Estimates, from a fitted model

For each compound: ML-estimated thermal conductivity [W/(m K)]; ML-estimated θ_D [K]
Si3Al4: 8 502
TmCoSb: 2.4 274
Cd<sub>0.39</sub>Be<sub>0.61</sub>Se: 2.8 284
YbHoO3: 3.7 400
TlPS<sub>2</sub>: 1.1 155
tetragonal NdZnSO [P4/nmm]: 2.4 312
Ca<sub>3</sub>Fe<sub>2</sub>NiO<sub>6</sub>: 3.0 427
cubic Zr<sub>3</sub>Ga<sub>4</sub>Pd<sub>3</sub> [I-43d]: 9 320